Estimates, from a fitted model

For each compound: ML-estimated Young's modulus [GPa]; ML-estimated atomic volume [Å³ per atom]; ML-estimated bulk modulus K [GPa]; ML-estimated Debye temperature θ_D [K]; ML-estimated thermal conductivity λ [W/(m K)]
B2H14Li2Mg3, 49.0 8.91 30.4 567 3.69
Ag0.6Cu0.4C4N8H12, 17.4 9.70 13.6 277 1.89
Cr0.3Er0.7Cl3 (chromium erbium chloride), 29.0 26.5 21.2 196 1.14
AuSb, 52 23.3 68 151 27.0
ordered ZrGe0.25Si0.75, 230 17.76 139 486 23.8
intermetallic Ta0.95Nb0.05, 180 18.02 200 256 51
Ca0.92Ni4Sb10.2Si1.8, 109 21.7 83 268 9.9
CaGd2Al2O7, 261 11.07 179 587 2.97
intermetallic V2Zn6Cu3, 148 13.73 116 348 25.8
Ti0.6W0.4C (titanium tungsten carbide), 521 10.22 306 726 31.8
Pr2As4S9, 48.7 23.1 38.0 249 0.94
YNbCu2S6 (yttrium niobium copper sulfide), 63 20.3 46.4 277 1.16
intermetallic HoGaSn [#63], 102 22.8 68 260 17.8
Nd0.24Sc0.76B6, 252 9.31 177 802 55
Nd1.84La0.16Ge2O7, 136 13.60 132 420 2.00
I2O7, 58 14.39 28.2 275 5.6